Compound & Symmetry & Functional & Estimated band gap [eV] \\
\hline
Hf$_{7}$SiO$_{16}$ & P4$_{2}$/ncm & ML-DFT-r2SCAN & 4.86 \\